According to ML-r2SCAN + spin-orbit coupling, GaSeBr₇ (Pc, #7) has a r²SCAN bandgap including SOC of 2.35 eV.
At the ML-DFT (r2SCAN) level, Al₅Mn₆Sn (Cmmm, #65) shows a N(E_F) of 0.442 per eV per atom.
At the ML-r2SCAN+rVV10 level, ThTe (110) (Pm-3m) grown on ZrMo₂ (110) (Fd-3m), coincidence cell 2 shows a contact potential difference Φ(ThTe) − Φ(ZrMo₂) of -1.40 eV.
At the ML-r2SCAN with HSE06 band edges level, the Y₂Au/CdSe (000-1) interface (remark: this method failed a lab check) shows a hole injection barrier of 1.64 eV.
At the ML-DFT (r2SCAN) level, Sc8CuBi3 (R3m) shows a volume-normalised absorption cross-section of a small spherical particle in water over 700–1350 nm of 6.47 μm²/μm³.
According to ML-r2SCAN shifted to the HSE06 gap, Sr4Cu3SnO9 (Pm-3n) has an ideal solar cell efficiency for a 0.5 μm thick absorber with direct absorption only of 2.8 %.
According to ML-DFT (r2SCAN), Ti6Sn2Si (P-62m) has a crystallographic density D_x of 5.72 g/cm³.
According to ML-DFT (r2SCAN), AlSn₃N₅ (P6₃/m, #176) has a V/N of 14.0 Å³ per atom.